Calculated results with some random noise added

Formula  Symmetry  System  Method  Remark  Result
monoclinic HfO2  P21/c  Si replacing a Hf atom paired with a Ta_Hf substitution  approximate HSE06  some electrons of Si_Hf–Ta_Hf(-2) may be the host's own  -1/-2 charge-state transition energy above the VBM 5 eV
α-Al2O3  -  extra, interstitial hydrogen atom beside carbon in place of one oxygen atom  approximate HSE06  the host may rearrange around C_O–H_i(-3)  ε(-1/-3) − E_V 8.01 eV